Right, the ML-estimated cell parameter c of DyTlAl (No. 189) is 0.90 nm.